Formula & Case & Method & E$_{sol}$ relative to the pure solute element [eV] \\
\hline
bcc molybdenum & dilute Ti solute & ML-DFT-r2SCAN & -0.98 \\